ML estimates for real and hypothetical materials (not first-principles results).

formula & method & remark & E [GPa] \\
\hline
amorphous Al$_{2}$O$_{3}$–SiO$_{2}$–Ta$_{2}$O$_{5}$–HfO$_{2}$ (66.7 mol% Al$_{2}$O$_{3}$, 22.2 mol% SiO$_{2}$, 4.3 mol% Ta$_{2}$O$_{5}$, 6.8 mol% HfO$_{2}$) & ML-r2SCAN+rVV10 & a learned potential made the glass & 143 \\
amorphous Al33Si67 & ML-r2SCAN+rVV10 & a learned potential made the glass & 94 \\
amorphous C60Si31H9 at 2.329 g/cm³ & ML-r2SCAN+rVV10 & a learned potential made the glass & 184 \\
amorphous La$_{30}$Sb$_{32}$Te$_{10}$Se$_{28}$ (at.%) & ML-r2SCAN+rVV10 & a learned potential made the glass & 39.7 \\
amorphous Zr45Si39Sr16 oxide & ML-r2SCAN+rVV10 & a learned potential made the glass & 88 \\
amorphous Ge$_{23}$As$_{8}$Sb$_{10}$Se$_{59}$ (at.%) & ML-r2SCAN+rVV10 & a learned potential made the glass & 18.8 \\
amorphous ZnO–Ga$_{2}$O$_{3}$–SnO$_{2}$ (55.5 mol% ZnO, 15.6 mol% Ga$_{2}$O$_{3}$, 28.9 mol% SnO$_{2}$) & ML-r2SCAN+rVV10 & a learned potential made the glass & 110 \\
amorphous ZrO$_{2}$–Y$_{2}$O$_{3}$–TiO$_{2}$ (75.4 mol% ZrO$_{2}$, 19.8 mol% Y$_{2}$O$_{3}$, 4.8 mol% TiO$_{2}$) & ML-r2SCAN+rVV10 & a learned potential made the glass & 132 \\
amorphous B$_{87}$N$_{13}$ (at.%, ρ = 2.651 g/cm³) & ML-r2SCAN+rVV10 & a learned potential made the glass & 427 \\
amorphous Nb$_{2}$O$_{5}$–SiO$_{2}$–HfO$_{2}$ (43.9 mol% Nb$_{2}$O$_{5}$, 27.3 mol% SiO$_{2}$, 28.8 mol% HfO$_{2}$) & ML-r2SCAN+rVV10 & a learned potential made the glass & 74 \\
amorphous Ta75Zr25 & ML-r2SCAN meta-GGA & a learned potential made the glass; the modulus is about 15% above a fully relaxed glass's & 107 \\
amorphous Ta$_{2}$O$_{5}$–Bi$_{2}$O$_{3}$–SiO$_{2}$ (40.5 mol% Ta$_{2}$O$_{5}$, 39.6 mol% Bi$_{2}$O$_{3}$, 19.8 mol% SiO$_{2}$) & ML-r2SCAN+rVV10 & a learned potential made the glass & 66 \\
amorphous Ta$_{67}$N$_{19}$H$_{14}$ (at.%, ρ = 2.004 g/cm³) & ML-r2SCAN+rVV10 & a learned potential made the glass & 193 \\
amorphous Al$_{2}$O$_{3}$–ZnO–MgO–In$_{2}$O$_{3}$ (22.8 mol% Al$_{2}$O$_{3}$, 38.9 mol% ZnO, 26.8 mol% MgO, 11.4 mol% In$_{2}$O$_{3}$) & ML-r2SCAN+rVV10 & a learned potential made the glass & 114 \\
amorphous Sb$_{34}$Se$_{29}$S$_{37}$ (at.%) & ML-r2SCAN+rVV10 & a learned potential made the glass & 19.9 \\
amorphous ZrO$_{2}$–La$_{2}$O$_{3}$–Nb$_{2}$O$_{5}$ (81 mol% ZrO$_{2}$, 10.7 mol% La$_{2}$O$_{3}$, 8.3 mol% Nb$_{2}$O$_{5}$) & ML-r2SCAN+rVV10 & a learned potential made the glass & 118 \\